This document contains no calculations or measurements, only machine-learned estimates of what each named method would give. Some random noise has been added.

In the case of an interstitial Ta atom bound to a dopant-vacancy complex of composition GaV in diamond cubic Si, the capture energy (drop in energy on adding one neutral interstitial to the neutral cluster) from surrogate HSE is about 3.3 eV.
What does surrogate HSE give for the binding energy (positive if they attract) (between neutral defects) of the complex formed by a palladium dopant on a germanium site and a carbon dopant on a germanium site in zinc-blende SiGe (No. 216, chemically ordered alloy)? 0.5 eV.
System: the (S_Ge + Sb_Si) complex in zinc-blende SiGe (an ordered alloy); functional: surrogate HSE; pairing energy for neutral pair from neutral constituents (energy cost of separating the pair): 0.9 eV.
The binding energy (positive if they attract) (between neutral defects) obtained with surrogate HSE for Mg_Si–O_Ge in zincblende Si0.5Ge0.5 (chemically ordered alloy) is about 2.8 eV.
